Task: estimate the ML-r2SCAN+rVV10 result for the (041) face of In3Pb3Sn4 (Cmcm).
Answer: surface energy σ 0.49 J/m2